Compound  Space group  Method  Conduction-band effective mass [mₑ]
Mg3Ni3MnO8  C2/m  ML-r2SCAN+U  2.20
CuCr₃O₈  C2/m, no. 12  ML-r2SCAN+U  3.0
Na3Li3CdCl8  R-3m  ML-r2SCAN  0.59
Lu₃ONS₂  C2/m, no. 12  ML-r2SCAN  0.94
RbLiGeCl₆  P3̄1c, no. 163  ML-r2SCAN+rVV10  2.08
C₂₂H₁₆O₂  Pc, no. 7  ML-r2SCAN+rVV10  4.9
GaTaO₄  Cmmm, no. 65  ML-r2SCAN  0.60
C7H11BrN2OS  C2  ML-r2SCAN+rVV10  5.0
Ba₃Se₂S  P3̄m1, no. 164  ML-r2SCAN+rVV10  0.43
MgSi2Se5  Pmma  ML-r2SCAN+rVV10  0.46
AgNpBr₅  C2/c, no. 15  ML-r2SCAN+rVV10  15.4
Ca2MgThS5  Cmc21  ML-r2SCAN  0.74
C11H11N3O7  C2  ML-r2SCAN+rVV10  9.0
Li₂MnTe₂  P3̄m1, no. 164  ML-r2SCAN  1.59
ZrHf₂O₆  Pbca, no. 61  ML-r2SCAN  2.45
Na₂Mn(CN)₆  P3̄1m, no. 162  ML-r2SCAN  3.7
N₁₉H₁₆Se₃  P1̄, no. 2  ML-r2SCAN+rVV10  8.1
Li₄NiRuO₆  C2, no. 5  ML-r2SCAN+U  5.8
MgIn₂SiO₄  Cm, no. 8  ML-r2SCAN  0.44
Cs6ScHS2O2  P-1  ML-r2SCAN+rVV10  0.73
Y2Mn3Tl4C12N12  C2/c  ML-r2SCAN  1.86
Cs₆Dy₂₁S₃₄Cl  C2/m, no. 12  ML-r2SCAN+rVV10  0.69
ScMoN3  C2/m  ML-r2SCAN  1.02
AgTlCr2O8·2H2O  P-1  ML-r2SCAN  3.5